Surrogate-model predictions

ML-predicted r2SCAN+rVV10 run on I4/mcm Nb5Si3(110) on Fm-3m VH2(111) finished: work of separation = 3.34 J/m²